ML-HSE06 hybrid DFT predicts that C28H28CoN2O12 (P-1) has a predicted band gap Eg of 3.18 eV. ML-r2SCAN+U+rVV10 predicts that Sb2OSe2 (C2/m) has a formation enthalpy of -0.67 eV per atom. ML-r2SCAN+rVV10 predicts that the point defect V_Bi^{0} in Ni2Bi3 (C2/m) (Bi-rich conditions) has an energy of formation of 1.30 eV. ML-r2SCAN+rVV10 predicts that C2H10As2N2O4 (P1) has an effective mass of electrons of 1.72 m₀. an ML model of a dielectric-dependent hybrid + spin-orbit coupling gives K0.5Ag0.5SbO3/BaTiO3 on PrScO3(001) (remark: this method failed a lab check) a CBM of BaTiO3 relative to K0.5Ag0.5SbO3 of 1.84 eV. ML-r2SCAN with HSE06 band edges gives V2Ga5 on AlN(10-10) (remark: this method failed a lab check) an n-type Schottky barrier of 2.46 eV. ML-r2SCAN meta-GGA predicts that the (110) surface of CdIn2SnP4 (I-42m) has an IP of 5.46 eV. ML-r2SCAN meta-GGA predicts that the point defect V_Fe^{0} in FeRu2NiPt2 (Cmmm) (Fe-rich conditions) has an energy of formation of 2.00 eV. ML-DFT (PBEsol) predicts that La4Mn3Fe3Co2Sn8 (Pm) has a shear modulus μ of 43.4 GPa. ML-r2SCAN meta-GGA gives Sc3VO6 (R3) an optical dielectric constant calculated with r2SCAN of 4.86. ML-r2SCAN+rVV10 predicts that Cs2PdSe8 (I41/acd) has a bulk elastic modulus of 17.2 GPa. ML-r2SCAN+rVV10 with HSE06 band edges predicts that monolayer GaS on Ag(111) (remark: this method failed a lab check) has an n-type Schottky barrier of 0.46 eV. ML-HSE06 hybrid DFT gives KAu (Cmcm) a predicted band gap Eg of 0.00 eV. ML-HSE06 hybrid DFT predicts that amorphous Ge40Te28S32 (remark: a learned potential made the glass) has a predicted Eg excluding tail states of 1.68 eV. ML-r2SCAN with HSE06 band edges predicts that Ge vacancy in AgCuHgGeS4 (I-4) (in the growth that favours it most) (remark: further charges may be stable) has an E_form (EF at midgap) of 2.79 eV. ML-r2SCAN meta-GGA gives In and Al on each other's sites in Al5In2 (Ibam) (charge: 0) a formation energy of a close antisite pair of 0.13 eV. ML-r2SCAN meta-GGA predicts that V3RhIn2Si (Fd-3m) has a bulk elastic modulus of 126 GPa. ML-r2SCAN on a learned potential's paths gives S interstitial migration in MgScCrS4 (Imma) (path: the easiest) a migration barrier Em of 0.41 eV. ML-r2SCAN meta-GGA gives Ba3Mg4In2P6 (P1) an optical dielectric constant calculated with r2SCAN of 8.8. ML-r2SCAN meta-GGA gives HfAg2Si2 (I4/mmm) a predicted band gap Eg of 0.00 eV. ML-r2SCAN with HSE06 band edges predicts that ZrCu5 deposited on AlGaN2 (10-10) (remark: this method failed a lab check) has an n-type Schottky barrier of 1.52 eV. ML-r2SCAN+U gives Y2SrHfO6 (P2_1/c) a shear modulus μ of 72 GPa. ML-r2SCAN+rVV10 gives amorphous Al46Mg29Zr16Si9 oxide (remark: a learned potential made the glass) a material density of 3.48 g/cm3. ML-r2SCAN+rVV10 predicts that WC-type MoP (10-11) covered by tetragonal Zn3P2 (100) (remark: this method failed a lab check) has an ideal work of separation of 2.23 J m-2.